Estimates, from a fitted model

Columns: ML-estimated bulk modulus [GPa]; ML-estimated melting point [K]; ML-estimated total thermal conductivity [W/(cm K)]; ML-estimated energy of formation [eV/atom]
Hf1.6Zr0.4SnC: 161 2500 0.28 -0.85
Sn6Te5S: 38.4 960 0.012 -0.33
Ba2SO: 54 2000 0.021 -2.63
Rb3Nd4H3O9: 64 1400 0.015 -2.66
L12 AlCo3: 169 1500 0.42 -0.25
Cl2O: 8.8 230 0.024 0.02
Nd2Zr4N6C: 188 2500 0.09 -1.71
Ca6HfGa4O14: 105 1900 0.022 -2.99